A machine-learned model estimated all of the following values to approximate the stated functional; they are not calculations or measurements. Some random noise has been added.

In the surrogate r2SCAN description of the Nb5Si3 (relaxed from COD 1528784)/SiGe(001) heterointerface hosting interstitial C (remark: an idealized interface), the segregation energy (final minus initial energy as the dopant leaves the semiconductor interior for the best interface site) is -3.1 eV.
Entry for the Pt(111)/β-gallia-type Ga2O3(100) interface with P at an areal density of 2.8 nm^-2 (remark: this method failed a lab check: a work of adhesion's change between two substrates): surrogate r2SCAN+rVV10 relaxed work of separation = 0.45 J/m².
[surrogate r2SCAN+rVV10] The relaxed work of separation (impurity left on the energetically preferred surface) for an interface holding S at a dose of 7.4e14 cm^-2 between Ru(0001) and PbO(001) (litharge structure) (remark: this method failed a lab check: a work of adhesion's change between two substrates) is 0.5 J/m2.
The total binding energy (neutral cluster relative to all its separate neutral parts, positive if bound) that surrogate HSE06 assigns to a vacant site bordered by one B and three Bi in substitutional positions in germanium is about 5.0 eV.
Note that the surrogate r2SCAN segregation energy (negative when the best interface site is more stable than a site inside the semiconductor) for interstitial Pd sitting between the Cu film and the SiGe(110) surface (remark: an idealized interface) is -1.81 eV.
For the interfacial work of separation (both surfaces relaxed, impurity retained by the one that binds it more strongly) for Mo(110) bonded to CaO(110) (rock salt structure) with B at a dose of 1.1e15 cm^-2 in between (remark: this method failed a lab check: a work of adhesion's change between two substrates), the surrogate r2SCAN+rVV10 value is 2.98 J/m2.
The surrogate HSE06 binding energy (cost of moving the two defects far apart, all species neutral) for a pair of adjacent defects in WSe2 (P63/mmc) comprising Re substituting for W and Si occupying one Se site is about 0.98 eV.
Surrogate r2SCAN | Ir(001) in contact with NaF(001) (rock salt structure) across an interface containing 2.1 atoms of H per square nanometre (remark: not checked against measurements) | separation energy per unit area (after relaxation, impurity kept on the side that minimizes the energy) | 0.1 J/m2
Entry for Ge containing Ga at a site normally held by Ge and the Ru interstitial as nearest neighbours: surrogate HSE06 binding energy (separated minus paired, all defects neutral) = 1.3 eV.
The table lists the surrogate r2SCAN interface segregation energy (lowest-energy interface site minus semiconductor bulk site) for the C interstitial placed at the amorphous Al0.6Si0.4O1.7-on-Si(001) interface (remark: an idealized interface; a learned potential made the glass) as -1.2 eV.
Entry for the Bi(0001)/ruthenium diboride-type RuB2(110) interface with S at a dose of 4.6e14 cm^-2 (remark: not checked against measurements): surrogate r2SCAN interfacial work of separation = 0.2 J/m².
Property: relaxed adhesion energy (work per area to split the interface, minimized over which surface keeps the impurity); system: Sn(100) deposited over N at a coverage of 0.50 ML on Hf-ended HfB2(0001) (aluminium diboride structure) (remark: this method has passed no lab check, and failed one on pairs that react); surrogate r2SCAN+rVV10 value: 1.9 J/m².
Estimated capture energy (drop in energy on adding one neutral interstitial to the neutral cluster) for a single Cu interstitial bound to a vacant site bordered by four S in substitutional positions in Ge (surrogate HSE06): 1.42 eV.
Density functional theory with surrogate r2SCAN puts the energy of segregation (dopant at the optimal interface site minus dopant in the semiconductor) for substitutional Be on the Si site at the interface of Si(001) with an overlayer of WGe2 (remark: an idealized interface) at -1.6 eV.
Note that the surrogate r2SCAN+rVV10 relaxed work of separation for the interface between Ru(0001) and SrF2(110) (fluorite structure) containing N at a coverage of 0.40 ML (remark: this method failed a lab check: a work of adhesion's change between two substrates) is 0.6 J/m2.
The surrogate HSE06 functional places the trap binding energy (last interstitial only, all species neutral, positive if trapped) for the complex formed when an extra W atom between lattice sites joins a single Mg3V defect in Ge at 1.8 eV.
Note that the surrogate HSE06 pair binding energy for an added Ag atom on top of the layer and Pt substituting for Te in adjacent positions in the monolayer MoTe2 lattice (remark: all defects neutral) is 1.2 eV.
